Machine-learning estimates, not calculations

K(110) on Ca-ended CaTiO3(010) (orthorhombic perovskite structure) / ML-r2SCAN+rVV10 (remark: this method failed a lab check: a work of adhesion's change between two substrates) / work of separation: 0.3 J m⁻²
Ag₃Sn(001) covered by NbGa₃(001) / ML-r2SCAN+rVV10 / work of separation: 2 J m⁻²
Cu₂WS₄(001) covered by ScSe(100) / ML-r2SCAN+rVV10 (remark: this method failed a lab check: work of separation) / work of separation: 1 J m⁻²
Tl(101̄0) covered by NbAu₂(101̄0) / ML-r2SCAN+rVV10 / work of separation: 2.2 J m⁻²
KH(100) covered by Ti₃AlN(110) / ML-r2SCAN+rVV10 (remark: this method failed a lab check: work of separation) / work of separation: 1.3 J m⁻²
Pm-3m VIr3(110) on Im-3m W(111) / ML-r2SCAN+rVV10 / work of separation: 6.5 J m⁻²
I4/mmm Gd2BiO2(001) on Pm-3m KMgF3(100) / ML-r2SCAN+rVV10 (remark: this method failed a lab check: work of separation) / work of separation: 1.4 J m⁻²
P63/mmc Ti(0001) on F-43m BeS(100) / ML-r2SCAN+rVV10 (remark: this method failed a lab check: work of separation) / work of separation: 2.2 J m⁻²